Surrogate-model predictions

- I4/m Ti5Se4(110) on Pnma MgB4(001): ML-r²SCAN+rVV10 (remark: this method failed a lab check: work of separation) work of interfacial separation 1.43 J/m²
- orthorhombic Hf₃AlN(001)/cubic BAs(110) junction: ML-r²SCAN+rVV10 (remark: this method failed a lab check: work of separation) work of interfacial separation 2.36 J/m²
- Pb(001) on SiO2(001) (α-cristobalite structure): ML-r²SCAN+rVV10 (remark: this method failed a lab check: a work of adhesion's change between two substrates) work of separation (WoS) 0.8 J/m²
- P42/mnm IrO2(100) on Pnma LaGaO3(100): ML-r²SCAN+rVV10 (remark: this method failed a lab check: work of separation) work of interfacial separation 3.22 J/m²
- cubic YZn(100)/cubic Ir(110) junction: ML-r²SCAN+rVV10 work of interfacial separation 4.85 J/m²
- P63/mmc Be(0001) on R-3m RbErO2(0001): ML-r²SCAN+rVV10 (remark: this method failed a lab check: work of separation) work of interfacial separation 0.42 J/m²
- Pa-3 PdSb2(110) on Fm-3m Pt(110): ML-r²SCAN+rVV10 work of interfacial separation 3.27 J/m²
- tetragonal TiAl(101)/cubic C(110) junction: ML-r²SCAN+rVV10 (remark: this method failed a lab check: work of separation) work of interfacial separation 5.05 J/m²
- cubic Pb(110)/tetragonal AlInP₂(112) [zincblende (110)] junction: ML-r²SCAN+rVV10 (remark: this method failed a lab check: work of separation) work of interfacial separation 0.76 J/m²
- orthorhombic Cs₂P₃(001)/monoclinic HgCdO₂(111̄) junction: ML-r²SCAN+rVV10 work of interfacial separation 0.47 J/m²
- cubic YAg(110)/cubic LiZn(110) junction: ML-r²SCAN+rVV10 work of interfacial separation 1.9 J/m²
- cubic ScPt₃(111)/cubic Ti₃AlN(100) junction: ML-r²SCAN+rVV10 work of interfacial separation 3.93 J/m²